Surrogate-model predictions

ML-predicted r²SCAN+rVV10 predicts that rhombohedral Ni₃S₂ (101̄1)/cubic GaAs (110) (remark: this method failed a lab check: work of separation) has a work of separation W_sep of 0.7 J/m2. ML-predicted r²SCAN+rVV10 predicts that hexagonal CdS (0001)A/tetragonal TlInSe₂ (100) has a work of separation W_sep of 0.6 J/m2. ML-predicted r²SCAN+rVV10 gives β-W (110)/tetragonal NbPd₃ (112) a work of separation W_sep of 4.6 J/m2. ML-predicted r²SCAN+rVV10 gives tetragonal Hf₃Ge₂ (110)/rock-salt InTe (110) a work of separation W_sep of 1.9 J/m2. ML-predicted r²SCAN+rVV10 predicts that Fm-3m HoAs(100) on I41/amd Sn(110) has a work of separation W_sep of 0.9 J/m2. ML-predicted r²SCAN+rVV10 gives cubic Pd₁₆S₇ (110)/monoclinic ZrS₃ (001) (remark: this method failed a lab check: work of separation) a work of separation W_sep of 1.2 J/m2. ML-predicted r²SCAN+rVV10 gives CsCl-type TmTl (110)/cubic HfB₁₂ (111) a work of separation W_sep of 3.5 J/m2. ML-predicted r²SCAN+rVV10 gives orthorhombic PbO (100)/wurtzite-derived Mg₂PN₃ (100) a work of separation W_sep of 0.6 J/m2. ML-predicted r²SCAN+rVV10 gives MoSi2-type TaNi₂ (001)/hexagonal Hf₅Si₃ (101̄0) a work of separation W_sep of 4.7 J/m2. ML-predicted r²SCAN+rVV10 predicts that C40 TaGe₂ (0001)/tetragonal ZrSiS (001) has a work of separation W_sep of 1 J/m2. ML-predicted r²SCAN+rVV10 gives Ta (110)/α-cristobalite-type SiO₂ (001) (remark: this method failed a lab check: a work of adhesion's change between two substrates) a work of separation W_sep of 3 J/m2. ML-predicted r²SCAN+rVV10 predicts that Cu (001)/polar orthorhombic hafnia-type ZrO₂ (110) (remark: this method failed a lab check: a work of adhesion's change between two substrates) has a work of separation W_sep of 1.5 J/m2.